Estimates for ideal, clean interfaces

Task: estimate the ML-r²SCAN+rVV10 result for cubic SrMg(110)/tetragonal Mo5Si3(110).
Answer: W_sep 2.2 J/m2

Task: estimate the ML-r²SCAN+rVV10 result for P6/mmm TiB2(10-12) on Fm-3m PbSe(100) (remark: this method failed a lab check: work of separation).
Answer: W_sep 2.3 J/m2

Task: estimate the ML-r²SCAN+rVV10 result for monoclinic Nb2O5(100)/tetragonal AgInSe2(101).
Answer: W_sep 0.4 J/m2

Task: estimate the ML-r²SCAN+rVV10 result for cubic Li3NbO4(110)/tetragonal BaTiO3(110).
Answer: W_sep 0.9 J/m2